Estimated by a model fitted to DFT

4H-SiC, substitutional Fe on the C sublattice diffusing with a C vacancy, q = -2 by surrogate HSE06 => rate-limiting migration barrier 4.08 eV